Properties predicted by machine learning for possibly hypothetical materials (not simulated directly):

ML-r2SCAN predicts that Be3MnSi3N8 (R-3m) has a predicted electronic band gap of 0.58 eV.
ML-r2SCAN gives LaPd3 on GaN(000-1) an interfacial energy σ of 1.16 J/m^2.
ML-r2SCAN predicts that Ba6TaCr2P6N2 (P63/m) has a plasma energy ħω_p of 1.03 eV.
ML-r2SCAN gives the CsIrPtSi2(100) surface (I-4m2) a specific surface energy of 0.63 J/m^2.
ML-r²SCAN+rVV10 with HSE06 band edges gives palladium diantimonide (100) (Pa-3)/boron arsenide (111)A (F-43m), fit 3 (remark: this method failed a lab check) an electron injection barrier of 1.39 eV.
ML-r2SCAN gives a-TiAlGe (atomic ratio Ti:Al:Ge = 79:13:8) (remark: a learned potential made the glass) an energy of formation ΔEf of -0.15 eV per atom.
ML-DD-RSH-CAM with spin-orbit coupling predicts that InSc2AlO6 (C2/c) has a predicted electronic band gap of 6.28 eV.
ML-r2SCAN gives GaAlSe2Cl2 (Pm) a predicted electronic band gap of 3.18 eV.
ML-HSE06 gives the TlTmS2(10-17) surface (R-3m) (from the bulk band edges) (remark: 4f levels left out) an E_vac − E_VBM of 4.85 eV.
ML-HSE06 with spin-orbit coupling where it matters, over all directions gives K2Sc2HfS6 (C2/m) an electron effective mass m* of 0.78 m_e.
ML-r²SCAN+rVV10 with HSE06 band edges predicts that a film of CuAu (101) on gallium phosphate (01−12) has an electron injection barrier of 2.67 eV.
ML-r²SCAN+rVV10 gives non-crystalline Ta16.2Ge14.4O69.4 (remark: a learned potential made the glass) a density of 5.87 g cm⁻³.
ML-r²SCAN+U gives BaCoSiO4 (P63) (remark: without LO-TO splitting) an ω_max(Γ) of 998 cm^-1.
ML-r²SCAN+rVV10 gives a neutral tellurium vacancy (VTe) in BeZn3Te4 (P-4m2) (Te-rich) an E_f of 3.40 eV.
ML-r2SCAN gives Mg3MoN4 (P-1) an incompressibility of 141 GPa.
ML-r²SCAN+rVV10 with HSE06 band edges predicts that silicon (110) (Fd-3m)/calcium titanate (001) (Pnma), fit 2 has a valence band step from the substrate to the film of 3.54 eV.